Crystal  Space group  System  Functional  Remark  Result
Se₀.₆Sb₀.₂₉Ge₀.₀₇Ag₀.₀₄ glass  -  -  ML-r²SCAN+rVV10  a learned potential made the glass  Young's modulus 19 GPa
KTbS₂(0001) [R3̄m] on NiO(100) [Fm3̄m]  -  -  ML-r²SCAN+rVV10 with HSE06 band edges  4f levels left out  hole barrier from KTbS₂ into NiO 2.5 eV
Zn₂Sn₃O₈ (zinc tin oxide)  C2/m, No. 12  -  ML-r2SCAN  -  effective mass of a hole (m*h) 2.8 mₑ
a-HfO₂ with an AlSr overlayer  -  -  ML-r2SCAN  a learned potential made the glass  unrelaxed W_sep 2.2 J m⁻²
LaMn₆Ga₂Ge₁₃ (lanthanum manganese gallium germanide)  P31m, No. 157  -  ML-r2SCAN  -  B0 70 GPa
Rh(111)/Sn-terminated SrSnO₃(010)  -  -  ML-r²SCAN+rVV10 with HSE06 band edges  -  barrier height ΦBn 1.3 eV
Ni-Rh compound Ni₂Rh  I4/mmm, No. 139  -  ML-PBEsol  -  electron-phonon resistivity at 300 K 3.2 micro-ohm cm
Sr₄RhTaO₈ (strontium rhodium tantalum oxide)  Cmmm, No. 65  interstitial hydrogen  ML-HSE06  further charges may be stable  (−1/0) thermodynamic transition level above the valence band edge 2.6 eV
GaSc₅ZrMgN₈  P1̄, No. 2  temperature: 300  ML-r2SCAN  -  mean κ_lat at 300 K with no phonon–isotope scattering (r2SCAN phonon BTE) 9 W/m·K
Au(111)–SnO monolayer interface  -  -  ML-r²SCAN+rVV10  -  unrelaxed work of adhesion 1.1 J m⁻²
monolayer SnSe on Zn(0001)  -  -  ML-r²SCAN+rVV10  -  unrelaxed work of adhesion 0.6 J m⁻²
silicon aluminum strontium oxynitride glass (Si₀.₅₃Al₀.₃₁Sr₀.₁₆O₁.₃₇₆N₀.₂₀₆)  -  -  ML-r2SCAN  a learned potential made the glass  formation energy E_f -2.8 eV/atom
Na3Li21MoH8S7O32  P21/m  -  ML-r2SCAN  without LO-TO splitting  highest optical phonon frequency at Γ 3195 cm^-1
zinc metavanadate  C2/m, No. 12  copper replacing vanadium  ML-HSE06  further charges may be stable  (0/+1) thermodynamic transition level above the valence band edge 0.7 eV
monolayer WSi2N4 on TiC(100)  -  -  ML-r²SCAN+rVV10 with HSE06 band edges  this method failed a lab check  barrier height ΦBn 1.4 eV
Hf₀.₆₉Zr₀.₂₂Ba₀.₀₉O₁.₉₁ glass  -  -  ML-r²SCAN with HSE06's shift  a learned potential made the glass; this method failed a lab check  predicted Tauc band gap 5.4 eV